- vanadium(III) sulfide (V₂S₃) (P2₁/c, monoclinic): ML-PBEsol + SOC room-temperature resistivity 173 micro-ohm cm
- Hf3 Mg2 N6 Sc1 (I4/mmm, tetragonal): ML-r2SCAN room-temperature resistivity 17.5 micro-ohm cm
- Ti4C2As (Cmcm): ML-r2SCAN room-temperature resistivity 42.7 micro-ohm cm
- Bi1 Co2 Ga2 Sn1 (P3m1, trigonal): ML-PBEsol room-temperature resistivity 29.8 micro-ohm cm
- rock-salt neptunium monosulfide: ML-PBEsol room-temperature resistivity 15.3 micro-ohm cm
- As2 Co4 Ho1 (P6₃cm, hexagonal): ML-r2SCAN room-temperature resistivity 104 micro-ohm cm
- La3 N4 Ta1 (C2/m, monoclinic): ML-r2SCAN room-temperature resistivity 48 micro-ohm cm
- Au6 Ga2 In1 (Cmcm, orthorhombic): ML-r2SCAN room-temperature resistivity 21.6 micro-ohm cm
- B1 Ta4 Zn1 (P4/mcc, tetragonal): ML-r2SCAN room-temperature resistivity 37.1 micro-ohm cm
- tin antimonide (SnSb) (P6₃/mmc, hexagonal): ML-r2SCAN room-temperature resistivity 20.7 micro-ohm cm
- B3 Si3 Ti4 V2 (I4/m, tetragonal): ML-PBEsol room-temperature resistivity 27.3 micro-ohm cm
- Sc3Se4 (C2/m): ML-r2SCAN room-temperature resistivity 39.1 micro-ohm cm
- Bi2 Ta5 (I4/mmm, tetragonal): ML-r2SCAN room-temperature resistivity 63 micro-ohm cm
- hafnium trialuminide (HfAl₃) (Pm3̄m, cubic): ML-r2SCAN room-temperature resistivity 8.0 micro-ohm cm
- Ac1 Rh6 Sn4 (P6̄m2, hexagonal): ML-r2SCAN room-temperature resistivity 30.2 micro-ohm cm
- Ge1 Ni4 Zn3 (P4/mmm, tetragonal): ML-PBEsol room-temperature resistivity 10.0 micro-ohm cm
- Y2TiBaB4 (P-6m2): ML-r2SCAN room-temperature resistivity 47 micro-ohm cm
- Er1 Hf1 Si2 Zn1 (Pmmn, orthorhombic): ML-PBEsol room-temperature resistivity 27.2 micro-ohm cm
- Au1 Pr1 Zn1 (P6̄2m, hexagonal): ML-r2SCAN room-temperature resistivity 63 micro-ohm cm
- Cu8 Pt3 Sr6 (Imm2, orthorhombic): ML-r2SCAN room-temperature resistivity 17.2 micro-ohm cm
- Sc2MgPd3 (P4/mmm): ML-r2SCAN room-temperature resistivity 12.2 micro-ohm cm
- Fe1 Hf1 (Cmcm, orthorhombic): ML-r2SCAN room-temperature resistivity 43.1 micro-ohm cm
- Hf3ZrAs2P6 (P-3m1): ML-r2SCAN room-temperature resistivity 30.1 micro-ohm cm
- Zr4AlC2 (Cmcm): ML-r2SCAN room-temperature resistivity 39.0 micro-ohm cm
- Zr3V3N (P-31m): ML-r2SCAN room-temperature resistivity 156 micro-ohm cm
- Pd2 Th5 (C2/c, monoclinic): ML-r2SCAN room-temperature resistivity 157 micro-ohm cm
- Au1 Na1 O6 Ta1 W1 (P4bm, tetragonal): ML-r2SCAN room-temperature resistivity 28.6 micro-ohm cm
- Au1 In2 Pd4 Zn1 (Pm, monoclinic): ML-r2SCAN room-temperature resistivity 7.9 micro-ohm cm
- Fe1 Ru1 S3 Sc5 (C2/m, monoclinic): ML-PBEsol room-temperature resistivity 76 micro-ohm cm
- manganese monosilicide (MnSi) (P6/mmm, hexagonal): ML-PBEsol room-temperature resistivity 27.9 micro-ohm cm
- Ag1 Ba4 Pd3 (P1̄, triclinic): ML-r2SCAN room-temperature resistivity 39.6 micro-ohm cm
- Ta4 W1 (I4/m, tetragonal): ML-r2SCAN room-temperature resistivity 13.4 micro-ohm cm